# Neural-network predictions for possibly hypothetical materials (not simulated directly)

- HfK2Cl6 (Fm-3m): ML-r2SCAN+rVV10 SOC-corrected cohesive energy 4.08 eV/atom
- Cu4Po3GeTe8 (P-6m2): ML-r2SCAN+rVV10 SOC-corrected cohesive energy 2.73 eV/atom
- SnZr7O16 (P1): ML-r2SCAN SOC-corrected cohesive energy 7.15 eV/atom
- Na2TlCaF8 (Pmmm): ML-r2SCAN SOC-corrected cohesive energy 3.71 eV/atom
- IrCa (P63/mmc): ML-r2SCAN SOC-corrected cohesive energy 4.73 eV/atom
- Cd9Mg3Te4S8 (Amm2): ML-r2SCAN+rVV10 SOC-corrected cohesive energy 2.95 eV/atom
- K6LiTaSi3S12 (P-1): ML-r2SCAN SOC-corrected cohesive energy 4.05 eV/atom
- MnPt6Zn5 (Immm): ML-r2SCAN SOC-corrected cohesive energy 4.07 eV/atom